According to ML-r2SCAN+rVV10, bilayer AgAlS2Se6 (remark: this method failed a lab check) has a work of separation of 0.279 J/m2.

At the ML-r2SCAN+rVV10 with HSE06 band edges level, tetragonal Sr2ZnN2(001) on top of monoclinic Ga2O3(100) shows a hole barrier from the film into the substrate of 3.38 eV.

According to ML-DFT-r2SCAN, LuTe2 [C2/m] has an isotopically pure average lattice thermal conductivity at 300 K (r2SCAN, BTE) of 3.01 W m⁻¹ K⁻¹.

According to ML-DFT-r2SCAN, Y4RhSe2S [P2/m] has an estimated energy gap of 0.00 eV.

According to ML-r2SCAN+rVV10 with HSE06 band edges, N on Si's site in Sr2GaSiN [P21/m] (remark: further charges may be stable) has a (+/0) level relative to the valence band maximum of 0.32 eV.

At the ML-HSEsol level, LiZn2GaS4 [I-42m] shows a static k value of 7.8.

At the ML-DFT-r2SCAN level, YMg2FeCu2Pd7 [I4/mmm] shows a shear modulus μ of 51 GPa.

At the ML-DFT-r2SCAN level, the (100) surface of YHfZn14Ga21Ge37 [I-4] shows a γ_surf of 0.87 J/m2.

According to ML-DFT-r2SCAN, MoRe5P2 [R3m] has a shear modulus μ of 142 GPa.

At the ML-r2SCAN with HSE06 band edges level, boron replacing carbon in C6H8N4S [P21/c] (under the most favorable growth conditions for the defect) (remark: further charges may be stable) shows a formation energy ΔEf with the Fermi level at the center of the bandgap of 1.71 eV.

At the ML-r2SCAN+rVV10 level, Np8TiSe18 [R-3m] shows an estimated energy gap of 0.05 eV.

At the ML-r2SCAN, quasi-harmonic to first order level, BaB2O3(OH)2 [P2/c] shows a r2SCAN-calculated average linear thermal expansivity at T = 300 K of 11.9 ppm/°C.

At the ML-r2SCAN+rVV10 level, amorphous In67Ga24Zn9 oxide (remark: a learned potential made the glass) shows an elastic modulus of 109 GPa.

At the ML-r2SCAN+rVV10 level, Y(0001) on Ti-ended Ti2AlN(0001) (211 MAX structure) (remark: this method failed a lab check) shows a work of separation of 3.23 J/m2.

According to ML-DFT-r2SCAN, the (201) surface of Sc10ZrO2N10 [C2/m] (from the bulk band edges) has an ionization potential (IP) of 3.99 eV.

At the ML-DFT-r2SCAN level, Te3SO12 [Pc] (remark: without LO-TO splitting) shows a highest-frequency Γ mode without LO–TO splitting of 1084 1/cm.

According to ML-DFT-HSE06, amorphous Ge40Pt45S15 (remark: a learned potential made the glass) has an estimated band gap Eg excluding band-tail states of 2.37 eV.

According to ML-DFT-r2SCAN, vanadium dissolved at low concentration in Ru [P63/mmc] has an enthalpy of dissolution of the solute from its elemental form of -0.66 eV.

According to ML-DFT-r2SCAN, a MnW2Pd6(110) slab [Pn-3m] has a γ_surf of 1.93 J/m2.

At the ML-r2SCAN, from the Fermi surface level, IrSb2O5 [Cc] shows an average plasma frequency of 1.38 eV.

According to ML-DFT-r2SCAN, a RbSrBi(100) slab [Pnma] has a γ_surf of 0.32 J/m2.

According to ML-DFT-HSE06, amorphous Si40Sr31Sc23Ta6 oxynitride with 14% N (remark: a learned potential made the glass) has an estimated gap with tail states of 4.49 eV.

According to ML-DFT-r2SCAN, NaCdIn2(PO4)3 [C2/c] has a CBM effective mass of 0.45 m₀.

At the ML-DFT-r2SCAN level, a Ba2Au6Sn3(10-10) slab [P-62m] shows an electron work function of 3.55 eV.